None of the values below was calculated or measured; each is a machine-learned estimate of what the named method would yield. Some random noise has been added.

Going by ML-predicted r²SCAN, the dopant segregation energy for Zn occupying one Si site at the interface between ZrC and SiGe(100) (remark: an idealized interface) should be -1.3 eV.
With the ML-predicted r²SCAN functional, the segregation energy per atom (most stable interface position minus a position inside the semiconductor) for an interface between Y (hcp) and Si(110) containing the B_i defect (remark: an idealized interface) works out to -2.9 eV.
Entry for Nb on SiGe(110) with the Ta_i defect at the interface (remark: an idealized interface): ML-predicted r²SCAN segregation energy per dopant atom = -3.0 eV.
Checked the ML-predicted r²SCAN segregation energy (best interface site versus semiconductor bulk, negative values favour pile-up) for a substitutional Te atom at the interface of Si(100) with an overlayer of ZrGe2 (remark: an idealized interface) and got -1.5 eV.
Estimated segregation energy (best interface site versus semiconductor bulk, negative values favour pile-up) for Ag at an interstitial site at the Si(100) face beneath a layer of Ta0.7La0.3O2.2 (remark: an idealized interface; a learned potential made the glass) (ML-predicted r²SCAN): -1.3 eV.
Turning to an interstitial Mn atom in the interfacial region of ZrGe2 (C49)/Ge(100) (remark: an idealized interface), the ML-predicted r²SCAN bulk-to-interface segregation energy amounts to -3.6 eV.
The short answer is that the ML-predicted r²SCAN dopant segregation energy (positive if the dopant prefers the semiconductor interior to every interface site) for In on the Si sublattice at the boundary between SiGe(100) and a film of LuSi (CrB type) (remark: an idealized interface) is about -0.85 eV.
Our ML-predicted r²SCAN estimate of the bulk-to-interface transfer energy (dopant energy at the best interface site minus that in the semiconductor) for a single Ni interstitial at the junction of Hf5Si3 (Mn5Si3 type) and Ge(110) (remark: an idealized interface) is -2.4 eV.
